The (100) surface of Mg4Zn9Hg3Te16 [P-43m] was studied in ML-r2SCAN meta-GGA, where its IP equals 5.53 eV.